Estimates for ideal, clean interfaces

crystal & theory & work of interfacial separation [J/m^2] \\
\hline
orthorhombic Ni2Si (100)/cubic Mo3Si (110) interface & estimated r2SCAN+rVV10 & 4.8 \\